| Compound | Space group | System | Functional | Remark | Result |
|---|---|---|---|---|---|
| AgZn2F6 | C2/m, No. 12 | absolute temperature 300 K | ML-r2SCAN+U | - | kL (no isotope scattering) 2.83 W/(m·K) |
| Ba2Mg2TiP4 | P4_2/mcm, No. 132 | - | ML-DFT-r2SCAN | - | high-frequency relative permittivity 8.2 |
| TiAl(101) on top of orthorhombic perovskite-type LaInO3(100) | - | - | ML-r2SCAN+rVV10 with HSE06 band edges | - | Schottky barrier Φn 0.66 eV |
| Se (selenium) | P3_121, No. 152 | hydrogen interstitial | ML-r2SCAN+rVV10 with HSE06 band edges | further charges may be stable | (+/0) thermodynamic transition level above the valence band edge 0.66 eV |
| Ca2MnRhO6 | P2_1/m, No. 11 | - | ML-r2SCAN+U | without LO-TO splitting | ω_max(Γ) 685 1/cm |
| C6H6AgN3O5 | P-1, No. 2 | - | ML-DFT-HSE06 | - | estimated VBM–CBM gap 3.32 eV |
| HgCd3Te8 | I-4, No. 82 | temperature: 300 | ML-r2SCAN+rVV10 | - | mean κ_lat at 300 K with no phonon–isotope scattering (r2SCAN phonon BTE) 0.70 W/(m·K) |
| MgTl2SiP4 | I-42m | interstitial P | ML-r2SCAN+rVV10 with HSE06 band edges | further charges may be stable | (+/0) thermodynamic transition level above the valence band edge 0.91 eV |
| Fm-3m RbBr(100) on P63/mmc Sm(0001) | - | - | ML-r2SCAN+rVV10 | this method failed a lab check | work of separation (WoS) 0.56 J/m² |
| Si0.293C0.707:H glass (8 at.% H, 2.423 g/cc) | - | - | ML-r2SCAN+rVV10 | a learned potential made the glass | modulus of elasticity 203 GPa |
| BaSnAs2 | I4/mcm | - | ML-DFT-r2SCAN | - | compression modulus 41.9 GPa |
| 2L-MoNBr3 | - | - | ML-r2SCAN+rVV10 | this method failed a lab check | reversible work of separation per unit interface area 0.184 J/m² |
| TlNbBO3C | P3 | (0001) surface | ML-DFT-r2SCAN | - | surface energy γ 0.08 J/m² |
| monolayer WS2 with an InN overlayer | - | - | ML-r2SCAN with hybrid band edges | a learned potential made the glass; this method failed a lab check | conduction band offset (CBO, InN minus WS2) -0.74 eV |
| H8C15NO3F5 | P-1, No. 2 | - | ML-r2SCAN+rVV10 | - | effective mass of holes 8.5 mₑ |
| In8ZrRu(BO3)10 | P1, No. 1 | - | ML-DFT-r2SCAN | without LO-TO splitting | ω_max(Γ) 1300 1/cm |